1. UMgPd6 [P4/mmm], (201) surface: ML-RPBE DFT (RPBE) adsorption energy for S* -1.65 eV
2. Au (111) on top of LaPO₄ (010): ML-r2SCAN+rVV10 with HSE06 band edges barrier height ΦBn 4.42 eV
3. tetragonal N₅Ta₄Ti [I4/m, tetragonal]: ML-r2SCAN mean linear CTE at 300 K 6.7 10⁻⁶/K
4. cubic Rh₂Se₄Zn [Fd3̄m, cubic]: ML-r2SCAN (remark: without LO-TO splitting) highest-frequency Γ mode without LO–TO splitting 271 cm-1
5. F-43m LiZnP(110) on Fd-3m YIr2(110): ML-r2SCAN+rVV10 (remark: this method failed a lab check) W_sep 2.70 J m⁻²
6. BaSnO₃ (100) deposited on InGaZnO₄ (112̄0): ML-r2SCAN+rVV10 with HSE06 band edges valence band lineup (BaSnO₃ measured from InGaZnO₄) -0.30 eV
7. monoclinic Al₂BFe₈RuSb₂ [Cm, monoclinic]: ML-r2SCAN bulk modulus B 125 GPa
8. Pd (palladium), dilute Pt solute: ML-r2SCAN impurity solution energy relative to its pure element -0.10 eV
9. Fe7H5FO2 [Cmc21]: ML-r2SCAN+rVV10 effective mass (holes) 10.5 mₑ
10. delta-rubidium lead triiodide: ML-r2SCAN+rVV10 effective mass (holes) 1.22 mₑ
11. In0.25Ga0.75As/In0.8125Al0.1875P on GaAs(001): ML-HSE06 + SOC (remark: this method failed a lab check) conduction band lineup (In₀.₈₁₂₅Al₀.₁₈₇₅P measured from In₀.₂₅Ga₀.₇₅As) 0.36 eV
12. cubic ordered In₀.₇₅Al₀.₂₅As [P4̄3m, cubic], Al and In on each other's sites, charge: 0: ML-r2SCAN E_f (close antisite pair) -0.07 eV
13. trigonal C₈Hf₆Sr₃ [P3̄1m, trigonal]: ML-r2SCAN bulk modulus B 126 GPa
14. La2Au2In [P4/mbm]: ML-r2SCAN Drude plasma energy ħΩ_p 3.65 eV
15. Cd3Mg2TeSe4 [C2/c], (110) surface, from the bulk band edges: ML-HSE06 E_vac − E_VBM 6.04 eV
16. ScMn3Al2Pd4 [R3m], (0001) surface: ML-r2SCAN work function φ 3.83 eV
17. orthorhombic Mg₂SiO₄ (magnesium orthosilicate) [Cmc2₁, orthorhombic], Li_{Mg}: ML-HSE06 (remark: further charges may be stable) transition level ε(−/0) measured from the VBM 0.68 eV
18. AlGaSb₂ (110) with a ScPd overlayer: ML-r2SCAN with HSE06 band edges (remark: this method failed a lab check) barrier height ΦBn 0.30 eV
19. tetragonal GaHg₈ [I4/mmm, tetragonal], (631)-oriented surface: ML-r2SCAN+rVV10 work function φ 4.33 eV
20. TlGdW2O8 [C2/c]: ML-G0W0 with spin-orbit coupling predicted band gap Eg 4.70 eV
21. ZnW in contact with SiO₂: ML-r2SCAN (remark: a learned potential made the glass; this method failed a lab check) effective metal work function 4.01 eV
22. triclinic Fe₂GeO₅ [P1̄, triclinic], (010)-oriented surface: ML-r2SCAN E_vac − E_VBM 6.29 eV
23. CsMnZn3AsP2 [P4/nmm], at 300 K: ML-r2SCAN monoisotopic lattice thermal conductivity 2.86 W/m-K
24. TiAu2 [I4/mmm]: ML-r2SCAN room-temperature resistivity 25.0 μΩ-cm